Machine-learning estimates, not calculations

Task: estimate the ML-predicted r²SCAN+rVV10 result for a CoPt(001) (P4/mmm)/Ni2In3(10-10) (P-3m1) stack.
Answer: work of separation 3.5 J/m²

Task: estimate the ML-predicted r²SCAN+rVV10 result for a CoSi(110) (P213)/NbFeSb(110) (F-43m) stack (remark: this method failed a lab check: work of separation).
Answer: work of separation 3.6 J/m²

Q: What does ML-predicted r²SCAN+rVV10 give for a Ca(111) (Fm-3m)/IrGe(001) (Pnma) stack?
A: The work of separation is 2.6 J/m².

Task: estimate the ML-predicted r²SCAN+rVV10 result for Fm-3m Pt(100) on P63/mmc BaNiO3(10-10) (remark: this method failed a lab check: work of separation).
Answer: work of separation 0.7 J/m²

Task: estimate the ML-predicted r²SCAN+rVV10 result for a Pt(110) (Fm-3m)/WB2(0001) (P63/mmc) stack.
Answer: work of separation 5.8 J/m²

Q: What does ML-predicted r²SCAN+rVV10 give for In(101) on Ta2B(101) (CuAl2 structure) (remark: this method has passed no lab check, and failed one on pairs that react)?
A: The work of separation is 2.8 J/m².

Task: estimate the ML-predicted r²SCAN+rVV10 result for a Cu(111) (Fm-3m)/ScN(100) (Fm-3m) stack (remark: this method failed a lab check: work of separation).
Answer: work of separation 1.6 J/m²

Task: estimate the ML-predicted r²SCAN+rVV10 result for an Ir(100) (Fm-3m)/LaGa2(10-12) (P6/mmm) stack.
Answer: work of separation 4 J/m²

Task: estimate the ML-predicted r²SCAN+rVV10 result for a TaB2(10-11) (P6/mmm)/PdTe2(0001) (P-3m1) stack.
Answer: work of separation 1.1 J/m²

Task: estimate the ML-predicted r²SCAN+rVV10 result for a LaPt2(111) (Fd-3m)/Pt3Ge(101) (I4/mcm) stack.
Answer: work of separation 3.7 J/m²

Task: estimate the ML-predicted r²SCAN+rVV10 result for a TbMg(100) (Pm-3m)/NiO(100) (Fm-3m) stack (remark: this method failed a lab check: work of separation).
Answer: work of separation 2.1 J/m²

Task: estimate the ML-predicted r²SCAN+rVV10 result for a Si2N2O(110) (Cmc21)/Cr2O3(01-12) (R-3c) stack.
Answer: work of separation 3 J/m²

Q: What does ML-predicted r²SCAN+rVV10 give for a NiSi2(111) (Fm-3m)/CaF2(111) (Fm-3m) stack (remark: this method failed a lab check: work of separation)?
A: The work of separation is 0.4 J/m².

Q: What does ML-predicted r²SCAN+rVV10 give for Cu(111) on a rock salt-structured LiCl(110) substrate (remark: this method failed a lab check: a work of adhesion's change between two substrates)?
A: The work of separation is 0.5 J/m².

Task: estimate the ML-predicted r²SCAN+rVV10 result for an AuSn(10-11) (P63/mmc)/KBr(100) (Fm-3m) stack (remark: this method failed a lab check: work of separation).
Answer: work of separation 0.4 J/m²

Q: What does ML-predicted r²SCAN+rVV10 give for an YB12(111) (Fm-3m)/KF(100) (Fm-3m) stack (remark: this method failed a lab check: work of separation)?
A: The work of separation is 0.3 J/m².

Q: What does ML-predicted r²SCAN+rVV10 give for a MgSiAs2(110) (I-42d)/MgGeP2(110) (I-42d) stack?
A: The work of separation is 1.7 J/m².

Q: What does ML-predicted r²SCAN+rVV10 give for a MgCl2(0001) (P-3m1)/Hf2N2S(0001) (P-3m1) stack?
A: The work of separation is 0.3 J/m².

Q: What does ML-predicted r²SCAN+rVV10 give for a CoSi2(111) (Fm-3m)/AlN(0001)A (P63mc) stack (remark: this method failed a lab check: work of separation)?
A: The work of separation is 3.6 J/m².

Q: What does ML-predicted r²SCAN+rVV10 give for Immm Nb3B4(001) on Fm-3m Mg2Si(111) (remark: this method failed a lab check: work of separation)?
A: The work of separation is 2.4 J/m².

Q: What does ML-predicted r²SCAN+rVV10 give for a Ba2BiSbO6(11-20) (R-3)/HfS3(001) (P21/m) stack?
A: The work of separation is 0.3 J/m².

Task: estimate the ML-predicted r²SCAN+rVV10 result for Imma BaAg2(011) on Fm-3m KBr(100) (remark: this method failed a lab check: work of separation).
Answer: work of separation 0.4 J/m²

Q: What does ML-predicted r²SCAN+rVV10 give for a Ca2PI(0001) (R-3m)/ZnS(111)B (F-43m) stack?
A: The work of separation is 0.2 J/m².

Task: estimate the ML-predicted r²SCAN+rVV10 result for a ZrSi(001) (Cmcm)/BiI3(0001) (R-3) stack (remark: this method failed a lab check: work of separation).
Answer: work of separation 0.8 J/m²